Surrogate-model predictions

We ran ML-predicted r2SCAN+rVV10 on YAlO₃(100) (Pnma) on Ca₂Nb₂O₇(110) (Fd3̄m) and found that its work of separation W_sep is 1.16 J/m².